Estimates, from a fitted model

Columns: ML-estimated band-gap energy [eV]; ML-estimated hardness [GPa]; ML-estimated linear expansion coefficient [10⁻⁶/K]; ML-estimated heat of formation [eV/at.]; ML-estimated volume per atom [Å³]
YSbS4 (P21/c) is 1.84, 2.24, 12.3, -1.08, 23.6
Gd3Se6WBr3 is 1.56, 2.02, 15.5, -1.53, 26.5
triclinic LiWO4 (P-1) is 3.88, 3.98, 18.7, -2.23, 11.85
NdV0.8P0.2O4 is 3.51, 6.0, 6.0, -3.19, 13.86
Ti0.25Mo0.75Se2 is 0.76, 3.13, 10.6, -0.82, 20.2
C3H9ClSi0.7Ge0.3 is 6.44, 1.09, 31.6, -0.26, 11.39
Si0.9Sn0.1 is 0.88, 8.1, 3.5, -0.01, 21.2
Ho2Se5O13 is 4.44, 3.17, 18.5, -1.73, 14.68
Cs2EuNb2S11 is 1.54, 1.83, 19.5, -1.15, 27.6
KSmTe2 is 2.19, 1.23, 18.5, -1.60, 36.3
Ca3MoO6 is 2.94, 6.3, 12.2, -2.94, 12.91
K3CoCl5 is 3.79, 0.71, 31.4, -1.87, 27.5
Cu2MnGe0.98Pb0.02S4 is 2.20, 3.30, 8.2, -0.58, 19.39
Ba2GeSe2.31Te1.69 is 1.54, 1.80, 16.1, -1.43, 33.1
Tl4Fe1.2Al0.8O5 is 1.99, 2.46, 14.5, -1.43, 18.33
Cs2Se0.85Te0.15Cl6 is 2.79, 0.79, 42.6, -1.34, 30.2
Rb0.3K0.7Cl is 8.22, 0.111, 38.1, -2.26, 32.6
Rb0.6Li1.4La7H5O14 is 5.24, 4.78, 13.9, -2.88, 13.56
KCd4Ga5Re2O19 is 3.11, 5.3, 8.9, -1.84, 13.64
Gd2Ti2S1.7Cu0.3O5 is 1.66, 6.7, 8.8, -3.11, 14.51
Cs2Ca3(SO3)4 is 5.82, 2.82, 21.0, -2.26, 17.15
Li2.73Fe0.27N is 1.62, 4.91, 22.3, -0.47, 10.97
Ba5Ge2N6 is 1.86, 4.96, 12.9, -0.76, 19.81
Ba3CoSb1.4Te0.6O9 is 2.57, 6.3, 11.8, -2.35, 14.12